Output of a DFT surrogate (not calculations).

Calculations on the In₀.₃₇₅Ga₀.₆₂₅As₀.₀₆₂₅Sb₀.₉₃₇₅–HgS₀.₂₅Te₀.₇₅ heterointerface grown on In₀.₃₇₅Ga₀.₆₂₅Sb(001) with ML-HSE06+SOC (remark: this method failed a lab check) yield a hole barrier from the first layer into the second of 0.3 eV.

With ML-HSE06+SOC, we obtain for CdS0.625Se0.375/Cd0.8125Mg0.1875Se on AlSb(110) (remark: this method failed a lab check) a hole barrier from the first layer into the second of -0.1 eV.